compound; space group; case; theory; remark; result
2L-NaB(OH)4; -; -; ML-r²SCAN+rVV10; this method failed a lab check; interlayer separation energy 0.56 J/m2
2L-InTe; -; -; ML-r²SCAN+rVV10; this method failed a lab check; interlayer separation energy 0.23 J/m2
hafnium titanium rhodium antimonide HfTiRh2Sb2; Pm, monoclinic; Si replacing Ti; ML-r²SCAN with HSE06 band edges; further charges may be stable; (0/-1) level relative to the valence band maximum 1.5 eV
intermetallic PtRh2; P6_3/mmc, hexagonal; -; ML-r2SCAN; -; shear modulus 105 GPa
W5Si3/Si(001); -; -; ML-r2SCAN; -; interface energy E_int 1.5 J/m2
MnAsN4·H2N; C2/c, monoclinic; -; ML-HSE06; -; electronic contribution to the dielectric constant 3.9
As6 Ge1 Re3; I4/mmm, tetragonal; -; ML-r2SCAN; -; r2SCAN high-frequency relative permittivity 20
calcium zirconium oxide; Pnma, orthorhombic; -; ML-PBE0; -; static dielectric constant 37
praseodymium ruthenium boride PrRu2B2; Fddd, orthorhombic; (010) slab; ML-r2SCAN; -; surface formation energy 2.0 J/m2
cobalt rhodite; P2_1/m, monoclinic; -; ML-r²SCAN+U; -; E_form -1.0 eV/atom
ML WSi2N4 on a Sn(101) electrode; -; -; ML-r²SCAN+rVV10 with HSE06 band edges; this method failed a lab check; electron Schottky barrier 1.1 eV
manganese indium chromium sulfide MnInCrS4; P4_122, tetragonal; -; ML-r²SCAN and r²SCAN+rVV10; -; electronic contribution to the dielectric constant 7.8
MgZn3S4; I-42m; Ag on Zn's site; ML-r²SCAN with HSE06 band edges; further charges may be stable; (0/-1) level relative to the valence band maximum 1.1 eV
SrF2(111)/KAuO2(011) junction; -; -; ML-r²SCAN+rVV10; this method failed a lab check; work of interfacial separation 0.5 J/m2
MgAl2O4(100) covered by TiS3(10-1); -; -; ML-r²SCAN+rVV10 with HSE06 band edges; -; valence band offset (TiS3 relative to MgAl2O4) 3.5 eV
bilayer FeO2; -; -; ML-r²SCAN+rVV10; this method failed a lab check; interlayer separation energy 0.42 J/m2